| compound | symmetry | theory | distance to the next valence band [eV] |
|---|---|---|---|
| orthorhombic FrHF2 | #58 | ML-DFT-r2SCAN | 0.003 |
| Ga6Sn11SF26 | P-1 | ML-r²SCAN+rVV10 | 0.155 |
| monoclinic K3LaBi2S6 | #12 | ML-r²SCAN+rVV10 | 0.179 |
| Sr2Ca(BO3)2 | R-3m | ML-DFT-r2SCAN | 0.317 |
| orthorhombic Y18Mg2Ge6PbS42 | #65 | ML-DFT-r2SCAN | 0.016 |
| cubic Cs2NaTlBr6 | #225 | ML-r²SCAN+rVV10 | 0.000 |
| cubic Rb2FrAsF6 | #225 | ML-DFT-r2SCAN | 2.308 |
| orthorhombic PbIn2Br4 | #65 | ML-r²SCAN+rVV10 | 1.198 |
| monoclinic Sr10Ni5W2Cr3O30 | #12 | ML-DFT-r2SCAN | 0.014 |
| Cd4Al6O12Se | I-43m | ML-DFT-r2SCAN | 0.000 |
| MgYCuSe3 | P21/m | ML-r²SCAN+rVV10 | 0.242 |
| CdAsS2Br | C2/m | ML-r²SCAN+rVV10 | 0.155 |